Neural-network predictions for possibly hypothetical materials

A Bi-site vacancy in Bi3CsK2Sr7Te5 (space group P21) was studied in ML-DD-RSH-CAM (remark: further charges may be stable), where its transition level ε(0/−1) measured from the VBM equals 1.48 eV.
Within ML-r2SCAN meta-GGA, a neutral Ti-site vacancy in Ba4HfO12Ti3 (space group R3m) (Ti-rich conditions) is found to have a formation energy E_f of 13.83 eV.
Mo3TeS5 (space group Cmc21) was studied in ML-r2SCAN+rVV10, where its hole effective mass mh* equals 0.98 m₀.
Within ML-r2SCAN+U, Lu3MnO6 (space group C2) is found to have a bulk modulus B of 164 GPa.
Within ML-r2SCAN meta-GGA, the (20-1) surface of InSb5Se8 (space group C2/m) is found to have an ionisation energy of 4.88 eV.
Within ML-HSE06 hybrid DFT, O6SbScTi (space group P-31c) is found to have an estimated energy gap of 4.41 eV.
Within ML-r2SCAN+rVV10, a Rh(111) contact to monolayer PdS2 is found to have a Wad (unrelaxed) of 2.08 J/m^2.
Within ML-r2SCAN with hybrid band edges, a-Ta0.7Si0.3O1.43N0.61 deposited on monolayer MoS2 (remark: a learned potential made the glass; this method failed a lab check) is found to have a conduction band step from MoS2 to Ta0.7Si0.3O1.43N0.61 of 0.91 eV.
Within ML-r2SCAN+rVV10 with HSE06 band edges, an As(0001) contact to monolayer ZrSe2 (remark: this method failed a lab check) is found to have a φBn of 0.23 eV.
Mo9Np6O40 (space group P21/m) was studied in ML-HSE06 hybrid DFT, where its estimated energy gap equals 2.12 eV.
Within ML-r2SCAN meta-GGA, Cu2Lu4O7 (space group P21/m) is found to have a heat of formation of -3.04 eV atom⁻¹.
BaO10Sc2Si3 (space group P21/m) was studied in ML-r2SCAN meta-GGA (remark: without LO-TO splitting), where its highest optical phonon frequency at Γ equals 1088 1/cm.
Within ML-r2SCAN meta-GGA, TeSiAs2 (space group P4bm) (remark: without LO-TO splitting) is found to have a highest optical phonon frequency at Γ of 399 1/cm.
Within ML-r2SCAN meta-GGA, Ag2RuO6 (space group P42/mnm) is found to have a heat of formation of -0.39 eV atom⁻¹.
The (10-11) surface of GeS (space group P31c) (from the bulk band edges) was studied in ML-HSE06 hybrid DFT, where its ionisation energy equals 5.15 eV.
Within ML-r2SCAN+rVV10, the TiNbSe4 bilayer (remark: this method failed a lab check) is found to have an interlayer separation energy of 0.356 J/m^2.